- SiO2 in No. 230, O–Si exchange defect, charge: 0: ML-DFT-r2SCAN formation energy of a close antisite pair 12.11 eV
- FrAcSe2 in R-3m: ML-DFT-r2SCAN r2SCAN electronic dielectric constant 4.60
- AlCO3 in No. 15: ML-r²SCAN+U and HSE06 low-frequency dielectric constant 6.8
- In0.1875Al0.5625Ga0.25As0.875P0.125/In0.5625Al0.4375As0.75Sb0.25 on GaAs(001): ML-HSE06 with spin–orbit coupling (remark: this method failed a lab check) valence band offset of In0.1875Al0.5625Ga0.25As0.875P0.125 with respect to In0.5625Al0.4375As0.75Sb0.25 -0.69 eV
- Tl2NbBr2Cl4 in C2/m, (113) surface, from the bulk band edges: ML-DFT-HSE06 ionization potential (IP) 6.01 eV
- a-Si–Sr–Ta–O (27.5 at.% Si, 4.5 at.% Sr, 2.4 at.% Ta and 65.6 at.% O): ML-DFT-r2SCAN (remark: a learned potential made the glass) formation energy E_f -2.98 eV/atom
- LiP3 in No. 151: ML-DFT-r2SCAN κ_L (avg., isotopically pure, 300 K, r2SCAN-BTE) 1.44 W/m·K
- amorphous Nb83Hf10Zr7 oxide: ML-r²SCAN+rVV10 (remark: a learned potential made the glass) ρ 4.67 g/cm3
- NbCuRh7In in Cm, (001) surface: ML-RPBE energy of hydrogen adsorption with the revised Perdew–Burke–Ernzerhof (RPBE) functional -0.25 eV
- Ca3Si2Te6 in No. 167, (01-12) slab: ML-DFT-r2SCAN ionization potential (IP) 5.24 eV
- Ba8Te4Se3S in No. 166: ML-r²SCAN+rVV10 κ_L (avg., isotopically pure, 300 K, r2SCAN-BTE) 3.8 W/m·K
- ScHfSi2 in Amm2: ML-DFT-r2SCAN bulk modulus B 130 GPa
- a-SiSbSeS (atomic ratio Si:Sb:Se:S = 12:51:19:18): an ML model of a learned potential ρ 4.62 g/cm3
- SnP3CF17 in No. 64: ML-r²SCAN+rVV10 effective mass (holes) 13.3 m0
- AgCuCdSiTe4 in No. 82, substitutional P on the Si site (P_Si): ML-r²SCAN+rVV10 with HSE06 band edges (remark: further charges may be stable) transition level ε(0/-1) measured from the VBM 0.93 eV
- TlB2C6 in No. 191: ML-DFT-r2SCAN free-carrier plasma frequency 4.53 eV
- interface of Ge with InAsP (50% P) on a (110) GaAs substrate: ML-HSE06 with spin–orbit coupling (remark: this method failed a lab check) valence band offset of Ge with respect to InAs0.5P0.5 0.42 eV
- AgCd2GaS4(100) covered by Ti(10-10): ML-r²SCAN+rVV10 with HSE06 band edges (remark: this method failed a lab check) Schottky barrier Φ_n 0.21 eV
- SrAg2TiS4 in No. 121: ML-DFT-HSE06 predicted energy band gap 1.49 eV
- Pd4CoGa in No. 12, (101) slab: an ML model of the study of adsorption in HSE06+D4 (starting from r²SCAN's structures) energy of adsorption of CO from the D4-corrected HSE06 hybrid functional -1.78 eV
- a-GaSbTe (atomic ratio Ga:Sb:Te = 18:15:67): ML-r²SCAN with HSE06's shift (remark: a learned potential made the glass; this method failed a lab check) predicted Tauc gap 0.72 eV
- AgLiCdSiS4 in No. 82: ML-DFT-r2SCAN predicted energy band gap 2.38 eV
- FrOsF6 in No. 155: ML-DFT-r2SCAN electron band mass 33 m0
- a-ZrBNH (atomic ratio Zr:B:N:H = 24:56:13:7, density 2.326 g/cm³): ML-r²SCAN+rVV10 (remark: a learned potential made the glass) Young's modulus 238 GPa